compound	theory	remark	result
interface of Zn₀.₀₆₂₅Mg₀.₉₃₇₅S₀.₆₂₅Se₀.₁₂₅Te₀.₂₅ with InAsP (68.75% P) on a (001) InP substrate	ML-HSE06 + spin-orbit coupling	this method failed a lab check	CBO (InAs₀.₃₁₂₅P₀.₆₈₇₅ − Zn₀.₀₆₂₅Mg₀.₉₃₇₅S₀.₆₂₅Se₀.₁₂₅Te₀.₂₅) -1.00 eV
InAs/Si0.8125Ge0.1875 on GaSb(110)	ML-HSE06 + spin-orbit coupling	this method failed a lab check	CBO (Si₀.₈₁₂₅Ge₀.₁₈₇₅ − InAs) -0.07 eV
interface of AlSb with In₀.₃₇₅Al₀.₃₁₂₅Ga₀.₃₁₂₅As on a (001) AlSb substrate	ML-HSE06 + spin-orbit coupling	this method failed a lab check	CBO (In₀.₃₇₅Al₀.₃₁₂₅Ga₀.₃₁₂₅As − AlSb) -1.10 eV
interface of SiGe (40.625% Ge) with GeSn (9.375% Sn) on a (001) Si₀.₅Ge₀.₅ substrate	ML-HSE06 + spin-orbit coupling	this method failed a lab check	CBO (Ge₀.₉₀₆₂₅Sn₀.₀₉₃₇₅ − Si₀.₅₉₃₇₅Ge₀.₄₀₆₂₅) 0.23 eV